Surrogate-model predictions

Compound & Theory & Work of separation [J/m²] \\
\hline
P63mc AlN(10-10) on P-3m1 Sm2O2S(01-11) & ML-predicted r²SCAN+rVV10 & 1.5 \\
SnO$_2$ (100) [P4$_2$/mnm]/KHoS$_2$ (10$\bar{1}$1) [R$\bar{3}$m] stack & ML-predicted r²SCAN+rVV10 & 0.5 \\